Crystal & Functional & Remark & ΦBp [eV] \\
\hline
6H-SiC(000-1)–YNi interface & ML-r2SCAN with HSE06 band edges & this method failed a lab check & 1.3 \\
NbPtSi on Si(111), with segregated P & ML-r2SCAN with HSE06 band edges & this method failed a lab check & 0.7 \\
Ti5Sn3 on GaN(000-1) & ML-r2SCAN with HSE06 band edges & this method failed a lab check & 2.5 \\
WC on SiGe(110) & ML-r2SCAN with HSE06 band edges & this method failed a lab check & 0.5 \\
InAlAs2(001)–RuB2 interface & ML-r2SCAN with HSE06 band edges & this method failed a lab check & 0.8 \\
W2B on Si(111) & ML-r2SCAN with HSE06 band edges & this method failed a lab check & 0.6 \\
InP(001)–WN interface & ML-r2SCAN with HSE06 band edges & this method failed a lab check & 1.1 \\
ZnSe(110)–InBi interface & ML-r2SCAN with HSE06 band edges & this method failed a lab check & 1.3 \\
Ru2Si on InGaAs2(001) & ML-r2SCAN with HSE06 band edges & this method failed a lab check & 0.5 \\
RhGa on Si(110) & ML-r2SCAN with HSE06 band edges & this method failed a lab check & 0.5 \\
O-terminated diamond(110)–Cr3Si interface & ML-r2SCAN with HSE06 band edges & this method failed a lab check & 2.2 \\
AlGaN2(0001)–HfMo2 interface & ML-r2SCAN with HSE06 band edges & this method failed a lab check & 3.1 \\